Formula & Symmetry & System & Method & Remark & Result \\
\hline
SrGeAs2 & No. 122 & Ge on the As site (Ge_As) & ML-HSE06 & further charges may be stable & (0/1-) thermodynamic transition level above the valence band edge 0.19 eV \\
Mg4Pd5Sn4 & No. 215 & - & ML-r2SCAN & - & predicted energy gap 0.00 eV \\